Within ML-DFT (r2SCAN), the (010) surface of CsCoIr2Si3 (C2/m) is found to have an electron work function of 1.62 eV.
Within ML-DFT (r2SCAN), LiTi2Ag3S6 (Cmcm) is found to have a valence-band hole effective mass of 0.52 mₑ.
the scheelite-type CaWO$_4$(112)/hexagonal WSe$_2$(0001) heterointerface was studied in ML-r²SCAN+rVV10 with HSE06 band edges, where its VBO (film − the substrate) equals -3.39 eV.
Within ML-r²SCAN with HSE06's shift, amorphous Si22Te78 (remark: a learned potential made the glass; this method failed a lab check) is found to have a predicted Tauc bandgap E$_g$ of 0.91 eV.